Estimated by a model fitted to DFT

ML-estimated HSE gives P on O's site next to interstitial Ni in HfO2 (Pca21) (remark: shallow levels aren't counted) a transition level (+5/+3) above Ev of 1.95 eV.
ML-predicted HSE gives a N–Be defect pair (Nᵢ–Be(Si)) in 4H-carborundum (remark: shallow levels aren't counted) a double donor level (+2/+1) above Ev of 0.13 eV.